Nb2RuGa2 in I4/mmm; ML-DFT (r2SCAN); largest atomic moment: 0.41 μB